| Formula | Symmetry | Functional | Result |
|---|---|---|---|
| LaAu4Ca6 | P-6m2 | ML-r²SCAN | elastic constant C11 58 GPa |
| BiVSbO6 | C2/c | ML-r²SCAN+U+rVV10 | D_calc 7.0 g/cm^3 |